Estimates from a network trained on simulations for known or invented materials (not calculations)

In2MgTe2Se2 (space group P312, no. 149) by ML-r2SCAN+rVV10 -> spin-orbit-corrected cohesive energy E_coh 3.1 eV per atom
Pt3In3Ni2 (space group Pmmm, no. 47) by ML-r2SCAN -> spin-orbit-corrected cohesive energy E_coh 4.2 eV per atom
BiZrPb (space group R3, no. 146) by ML-r2SCAN+rVV10 -> spin-orbit-corrected cohesive energy E_coh 3.7 eV per atom
Al3ZnTi4 (space group P4/mmm, no. 123) by ML-r2SCAN -> spin-orbit-corrected cohesive energy E_coh 4.2 eV per atom
Pt3RhY2Ge4 (space group P-4m2, no. 115) by ML-r2SCAN -> spin-orbit-corrected cohesive energy E_coh 5.4 eV per atom
AgCo4Y4La (space group P2_1/m, no. 11) by ML-r2SCAN -> spin-orbit-corrected cohesive energy E_coh 4.3 eV per atom
RbK2In3Sb2 (space group R-3m) by ML-r2SCAN+rVV10 -> spin-orbit-corrected cohesive energy E_coh 2.4 eV per atom
Tb5AsSe5 (space group C2/m, no. 12) by ML-r2SCAN+rVV10 -> spin-orbit-corrected cohesive energy E_coh 5.5 eV per atom
SnRbLiSe2 (space group C2/m, no. 12) by ML-r2SCAN+rVV10 -> spin-orbit-corrected cohesive energy E_coh 3.2 eV per atom
Al2Au7Cu3 (space group P-1, no. 2) by ML-r2SCAN -> spin-orbit-corrected cohesive energy E_coh 3.8 eV per atom
HfKRbSe3 (space group C2/c, no. 15) by ML-r2SCAN+rVV10 -> spin-orbit-corrected cohesive energy E_coh 4.2 eV per atom
NiCa2Sb2 (space group C2/m, no. 12) by ML-r2SCAN+rVV10 -> spin-orbit-corrected cohesive energy E_coh 3.8 eV per atom
AuSr2La (space group R3m, no. 160) by ML-r2SCAN -> spin-orbit-corrected cohesive energy E_coh 3.1 eV per atom
Ag3Sn3MnSe8 (space group R-3m) by ML-r2SCAN+rVV10 -> spin-orbit-corrected cohesive energy E_coh 3.3 eV per atom
Ta4Pd3S16 (space group P4/mmm) by ML-r2SCAN+rVV10 -> spin-orbit-corrected cohesive energy E_coh 4.8 eV per atom
ordered GdSi1.5Ge1.5Ni (space group Fmm2, no. 42) by ML-r2SCAN -> spin-orbit-corrected cohesive energy E_coh 4.8 eV per atom
NH4CdWF4 (space group I222, no. 23) by ML-r2SCAN+rVV10 -> spin-orbit-corrected cohesive energy E_coh 3.9 eV per atom
Sn3ZnCo5 (space group P6_3/mcm, no. 193) by ML-r2SCAN -> spin-orbit-corrected cohesive energy E_coh 3.6 eV per atom
CsAuF4 (space group C2/c) by ML-r2SCAN+rVV10 -> spin-orbit-corrected cohesive energy E_coh 3.3 eV per atom
BiPd2Y5 (space group I4/mcm, no. 140) by ML-r2SCAN -> spin-orbit-corrected cohesive energy E_coh 4.5 eV per atom
Y3Ni2Sn3 (space group Cmcm) by ML-r2SCAN -> spin-orbit-corrected cohesive energy E_coh 4.5 eV per atom
C20H15AsO2Sn (space group C2/c) by ML-r2SCAN+rVV10 -> spin-orbit-corrected cohesive energy E_coh 5.2 eV per atom
Ti12InSn3 (space group Pmmm) by ML-r2SCAN -> spin-orbit-corrected cohesive energy E_coh 4.5 eV per atom
NbAgO3 (space group R3c, no. 161) by ML-r2SCAN -> spin-orbit-corrected cohesive energy E_coh 5.6 eV per atom
ZnGdCsSe3 (space group Cmcm, no. 63) by ML-r2SCAN+rVV10 -> spin-orbit-corrected cohesive energy E_coh 4.0 eV per atom
Au2TiYGe2 (space group P3m1, no. 156) by ML-r2SCAN -> spin-orbit-corrected cohesive energy E_coh 4.6 eV per atom
PtRe3 (space group P6_3/mmc, no. 194) by ML-r2SCAN -> spin-orbit-corrected cohesive energy E_coh 7.0 eV per atom
KCo2S3 (space group R3m) by ML-r2SCAN -> spin-orbit-corrected cohesive energy E_coh 3.8 eV per atom
CaNb6Sn (space group P42/n) by ML-r2SCAN -> spin-orbit-corrected cohesive energy E_coh 5.4 eV per atom
PdNiLaCa (space group Amm2, no. 38) by ML-r2SCAN -> spin-orbit-corrected cohesive energy E_coh 4.1 eV per atom
TaAu4Zn5 (space group P4/mmm) by ML-r2SCAN -> spin-orbit-corrected cohesive energy E_coh 3.1 eV per atom
Sc5Ag2Sb (space group I4/mcm) by ML-r2SCAN -> spin-orbit-corrected cohesive energy E_coh 4.0 eV per atom